Machine-learning estimates, not calculations

Formula, Theory, Remark, Ideal work of separation (W_sep) [J m⁻²]
Li(110) on TaN-ended Ta2N(10−11) (ε-Fe2N structure), ML-estimated r²SCAN+rVV10, "this method has passed no lab check, and failed one on pairs that react", 2.13